## Mn₂Ag (I4/mmm)
ML-r2SCAN results
reflectivity for light of wavelength 633 nm: 51.6 %

## SrTiSn₃Se₈ (Pm)
ML-r2SCAN+rVV10 results
ε2 at 0.75 eV excluding the intraband (Drude) term: 3.47

## La₃Zn₂Ge₄ (C2/m)
ML-r2SCAN results
longitudinal sound velocity vL: 4.67 km/s

## BiMoO4Br (P-1)
ML-r2SCAN shifted to the HSE06 gap results
refractive index in the long-wavelength limit: 2.19

## Ca3MgAu2 (Immm)
ML-r2SCAN results
N(EF) including spin-orbit coupling: 0.561 per eV per atom

## Mg₁₅NbV₃In₅ (P4mm)
ML-r2SCAN results
density of states at the Fermi energy: 0.305 per eV per atom

## GaSe2 (P-1)
ML-r2SCAN+rVV10 results
estimated slope of Eg versus the natural logarithm of volume: -0.75 eV

## KBaAlO3 (Cc)
ML-r2SCAN shifted to the HSE06 gap results
long-wavelength birefringence: 0.0203

## Mg6TeSe5 (C2/m)
ML-HSE06 results
birefringence δ: 0.003

## Pd4InP (Pmc21)
ML-r2SCAN results
E_coh: 4.26 eV atom⁻¹

## TePtZn₂ (Cmcm)
ML-r2SCAN results
density of states at the Fermi level: 0.253 per eV per atom

## Ba₃NiO₆ (C2/m)
ML-r2SCAN results
Curie–Weiss temperature: 11 K

## CoGaCrO₄ (P4₁22)
ML-r2SCAN+U results
maximum phonon gap: 10 1/cm

## OsAs₂ (Pnnm)
ML-r2SCAN+rVV10 results
θD (from mean phonon frequency): 387 K

## Y3AlWS7 (Fddd)
ML-r2SCAN shifted to the HSE06 gap results
long-wavelength birefringence: 0.134

## Rb₃K₃MgCl₈ (R3̄m)
ML-r2SCAN+rVV10 shifted to the HSE06 gap results
estimated absorption onset energy minus bandgap: 0.057 eV

## palladium(IV) oxide (Pca2₁), (001)-oriented surface
ML-r2SCAN+U results
estimated electronic band gap of the surface: 0.18 eV

## Cs3Sr3PtC9O20 (Pbam)
ML-r2SCAN shifted to the HSE06 gap results
estimated absorption onset energy minus bandgap: 0.736 eV

## Sr₃NiO₅ (I2₁3)
ML-r2SCAN+U results
ratio of bulk modulus to shear modulus: 2.14

## Sr₂Ir₂Zn (C2/c)
ML-r2SCAN results
mean atomic volume: 22.8 Å³ per atom

## SrInGe₃S₇ (P2₁/c)
ML-r2SCAN+rVV10 results
energy separation between the two lowest conduction bands: 0.03 eV

## TeSeO₄ (Pmmn)
ML-r2SCAN results
IR intensity summed over all modes: 5345 km/mol

## YSc₂Zr (C2/m)
ML-r2SCAN results
lowest bulk plasmon energy: 12.0 eV

## CsBaPSe₄ (Pnma)
ML-r2SCAN+rVV10 and r2SCAN results
mean longitudinal optical phonon energy: 14.9 meV